Learned estimates of DFT results for known or invented materials (not first-principles results).

In0.1875Al0.8125P0.4375Sb0.5625/HgxCd1−xS (x = 0.6875), strained to InP (001) by ML-HSE06 with spin–orbit coupling (remark: this method failed a lab check) → conduction band lineup (Hg0.6875Cd0.3125S measured from In0.1875Al0.8125P0.4375Sb0.5625) -1.34 eV